Estimates, from a fitted model

compound | ML-estimated elastic stiffness c_11 [GPa]
TaGe2Pt3 | 240
LaCd4Sb12 | 74
Ni0.02V0.98 | 240
Pr0.4La0.6Ag | 66
Sm0.9La0.1MnPO | 150
Li1.7H0.3O | 120
PbMg0.15Nb0.85O3 | 150
Ar0.95Cd0.05 | 5.6
Ba2.96Ca0.04MgNb2O9 | 250
Sr(HO)2 | 90
Zr8N | 180
Co2.98Si0.8Sn0.2 | 310
Li0.8Na0.2TaO3 | 260
Er0.9Hf0.1 | 80
Ca2H3I | 90
Mg0.99Mn0.01O2H2 | 160